Source of all values: a machine-learned model estimating the named method's output, not calculations or measurements. Some random noise has been added.

Applied to Te on the Si sublattice at the interface between Mg (hcp) and SiGe(110) (remark: an idealized interface), ML-r2SCAN gives the interfacial dopant segregation energy as -1.58 eV.
If ML-r2SCAN is used for the Sc interstitial at the boundary between SiGe(001) and a film of ScGa2 (relaxed from COD 1523235) (remark: an idealized interface), the resulting interface segregation energy is about -2.3 eV.
The minimum segregation energy (interface minus semiconductor interior, at the most favourable site) for the Ti_i defect at the boundary between Si(110) and a film of HfRu (remark: an idealized interface), according to ML-r2SCAN, is -2.13 eV.
The ML-r2SCAN functional places the energy of segregation (dopant at the optimal interface site minus dopant in the semiconductor) for the S_i defect placed at the AuCu3 (relaxed from COD 9013496)-on-Si(001) interface (remark: an idealized interface) at -0.7 eV.
Question: For RhGa (relaxed from COD 1540930) on SiGe(110) with the Sc_i defect at the interface (remark: an idealized interface), what is the interfacial dopant segregation energy in ML-r2SCAN? Answer: -3.2 eV.
The ML-r2SCAN value of the segregation energy (energy change on moving the dopant from inside the semiconductor to its most stable interface site) for the Zn_i defect located at the SiGe3(001)/amorphous Tm0.7Al0.3O0.91N0.39 boundary (remark: an idealized interface; a learned potential made the glass) is -4.2 eV.
Within the ML-r2SCAN approximation, the segregation energy (negative when the best interface site is more stable than a site inside the semiconductor) for an extra Pd atom between lattice sites at an interface site in the LaIr2/SiGe(001) stack (remark: an idealized interface) takes the value -1.8 eV.
Modelling the amorphous HfO2/Ge(001) interface with one N atom in an interstitial position (remark: an idealized interface; a learned potential made the glass) with ML-r2SCAN, one finds that the segregation energy (dopant energy at the best interface site minus that inside the semiconductor) is -0.46 eV.
In this work, the dopant segregation energy (positive if the dopant prefers the semiconductor interior to every interface site) for As on the Si sublattice at the junction of Hf5Si3 and SiGe(110) (remark: an idealized interface) at the ML-r2SCAN level is -1.7 eV.
The ML-r2SCAN data give the segregation energy (negative when the best interface site is more stable than a site inside the semiconductor) for an interstitial vanadium atom located at the SiGe(001)/NiSi2 boundary (remark: an idealized interface) as -2.8 eV.
Within ML-r2SCAN, the interfacial segregation energy for Yb (fcc) on SiGe(110) with the Fe_i defect at the interface (remark: an idealized interface) comes to about -1.7 eV.
With the ML-r2SCAN functional, the minimum segregation energy (interface minus semiconductor interior, at the most favourable site) for Ti (hcp) on Ge(110) with Te at a site normally held by Ge at the interface (remark: an idealized interface) works out to -2.2 eV.
The ML-r2SCAN value of the interfacial dopant segregation energy for an interface between Ti3Ga (relaxed from COD 1523233) and Si(111) containing substitutional Al on the Si site (remark: an idealized interface) is -1.2 eV.
Within the ML-r2SCAN approximation, the segregation energy for substitutional Zn at the plane of contact between Tm and SiGe(110) (remark: an idealized interface) takes the value -1.12 eV.
System: the Na_i defect at the buried interface of Ti (hcp)-covered Ge(110) (remark: an idealized interface); functional: ML-r2SCAN; segregation energy per atom (most stable interface position minus a position inside the semiconductor): -1.06 eV.
The entry for one Na atom in an interstitial position placed at the Zn-on-Si(001) interface (remark: an idealized interface) records the ML-r2SCAN interfacial segregation energy (energy at the preferred interface site, taking the semiconductor interior as zero) as -2.06 eV.
If you need the segregation energy (best interface site versus semiconductor bulk, negative values favour pile-up) for an extra Ag atom between lattice sites at the buried interface of PdSi-covered SiGe(110) (remark: an idealized interface), ML-r2SCAN gives -2.5 eV.
Modelling Cu on Si(001) with the Ti_i defect at the interface (remark: an idealized interface) with ML-r2SCAN, one finds that the solute segregation energy (energy with the dopant at its preferred interface site less that with it in the semiconductor) is -1.1 eV.
